Learned estimates of DFT results for known or invented materials (not first-principles results)

Crystal  Symmetry  Method  Result
In$_{9}$Zr$_{2}$Ho  #123  ML-r2SCAN meta-GGA  plasma frequency 5.30 eV
Ga$_{2}$Zn$_{6}$CaLi$_{8}$Ba$_{2}$  #166  ML-r2SCAN meta-GGA  plasma frequency 3.43 eV
CuNiW$_{2}$  #147  ML-r2SCAN meta-GGA  plasma frequency 4.09 eV
Ag$_{2}$Cr$_{2}$ZrTe$_{4}$  #194  ML-r²SCAN, from the Fermi surface  average plasma frequency 1.60 eV
Ni$_{6}$GeSi$_{2}$  #189  ML-r2SCAN meta-GGA  plasma frequency 3.86 eV
Ni$_{2}$Fe$_{3}$Mn$_{3}$Zr$_{4}$  #99  ML-r2SCAN meta-GGA  plasma frequency 2.70 eV
IrCu$_{3}$O$_{5}$  #10  ML-r2SCAN meta-GGA  plasma frequency 1.37 eV
CaRh2Ga2B  C2/m  ML-r2SCAN meta-GGA  plasma frequency 3.60 eV
Ga$_{3}$ZnMg$_{4}$Ba$_{2}$  #115  ML-r2SCAN meta-GGA  plasma frequency 4.03 eV
Zn$_{5}$Ba$_{6}$  #71  ML-r2SCAN meta-GGA  plasma frequency 2.71 eV
Ba$_{3}$O$_{2}$Br  #164  ML-r2SCAN meta-GGA  r2SCAN plasma frequency 2.61 eV
ZrNi$_{2}$  #139  ML-r2SCAN meta-GGA  plasma frequency 4.66 eV
In$_{4}$PdMg  #140  ML-r2SCAN meta-GGA  plasma frequency 5.30 eV
Bi$_{3}$In  #164  ML-r²SCAN+rVV10  plasma frequency 5.40 eV
NiAg$_{2}$K$_{3}$Cl$_{9}$  #164  ML-r²SCAN+U+rVV10  plasma frequency 1.95 eV
ZrV$_{3}$  #71  ML-r2SCAN meta-GGA  plasma frequency 3.51 eV